Q: What does ML-r²SCAN+rVV10 give for amorphous Al42Ta38Sc11Zr9 oxide (remark: a learned potential made the glass)?
A: The ρ is 5.76 g/cc.

Q: What does ML-r²SCAN+rVV10 give for Ge2SiP3 [Fd-3m] (remark: without LO-TO splitting)?
A: The ω_max(Γ) is 480 cm⁻¹.

Task: estimate the ML-r²SCAN+U+rVV10 result for CoSb2O4·4H2O [P-1].
Answer: CBM effective mass 1.93 m_0

Q: What does ML-r2SCAN give for Hf at infinite dilution in Sn [Fd-3m]?
A: The solution energy referenced to the solute's elemental chemical potential is 2.01 eV.

Task: estimate the ML-r²SCAN+rVV10 result for a cubic Ir3Ge7 (100)/orthorhombic ScAlN2 (010) [wurtzite (10-10)] stack (remark: this method failed a lab check).
Answer: interface separation energy 2.17 J m⁻²

Q: What does ML-r²SCAN+U give for the (110) facet of SrMo(PO4)2 [P-1]?
A: The E_surf is 0.67 J m⁻².

Q: What does ML-r²SCAN+rVV10 give for P42/mnm IrO2(101) on P-4m2 AlInAs2(100) [zincblende (110)], fit 2 (remark: this method failed a lab check)?
A: The interface separation energy is 2.05 J m⁻².

Q: What does ML-r²SCAN+rVV10 with HSE06 band edges give for the orthorhombic FeAl6 (100)/t-ZrO2 (100) contact (remark: this method failed a lab check)?
A: The electron injection barrier is 0.94 eV.